Surrogate-model predictions

## polar orthorhombic HfO2, Al on Hf's site next to Se on O's site
ML-predicted HSE06 results
binding energy of the complex formed via Al_Hf(-1) + Se_O(+4) → Al_Hf–Se_O(+3): 3.05 eV

## monoclinic ZrO2, P_O-W_Zr pair
ML-estimated HSE06 results
binding energy for P_O(+6) + W_Zr(+2) → P_O–W_Zr(+8): -1.42 eV

## beta-Si3N4, vacancy on the N sublattice next to the N vacancy
ML-HSE06 results
binding energy (positive if they attract) (v_N(-1) + v_N(0) → v_N–v_N(-1)): 1.37 eV

## wurtzite GaN (P63mc), O on the N sublattice in the first coordination shell of the Hf-on-Ga substitution
ML-estimated HSE06 results
stabilization energy of the pair in Hf_Ga(+1) + O_N(+1) + 2 e⁻ → Hf_Ga–O_N(0): -0.25 eV

## bixbyite In2O3, interstitial Fe next to interstitial H
surrogate HSE06 results
charge-conserving binding energy for Fe_i(0) + H_i(+1) → Fe_i–H_i(+1): 0.28 eV

## 4H-SiC (P63mc), As_C-C_i pair
estimated HSE06 results
binding energy of the complex formed via As_C(+1) + C_i(-2) → As_C–C_i(-1): 1.04 eV

## silicon, La on Si's site next to interstitial O
surrogate HSE06 results
energy gain upon La_Si(+1) + O_i(0) → La_Si–O_i(+1): 1.03 eV

## α-Al2O3, nearest-neighbour pair of substitutional Te on the O site and Se at a site normally held by O
surrogate HSE06 results
binding energy (positive if they attract) (Se_O(+1) + Te_O(+2) → Se_O–Te_O(+3)): 0.78 eV

## β-Ga2O3 (C2/m), Li substituting for Ga with an extra O atom between lattice sites as its nearest neighbour
ML-estimated HSE06 results
binding energy of the pair in charge state +2: 1.68 eV

## cubic CdTe, carbon substituting for tellurium paired with a beryllium interstitial
ML-estimated HSE06 results
charge-neutral pair binding energy: 4.08 eV

## bulk hexagonal BN, F interstitial directly beside a single S atom replacing N
surrogate HSE06 results
charge-neutral pair binding energy: 5.77 eV

## α-quartz SiO2, Cu on Si's site next to interstitial H
ML-HSE06 results
reaction energy gain for Cu_Si(-3) + H_i(+1) → Cu_Si–H_i(-2): 4.32 eV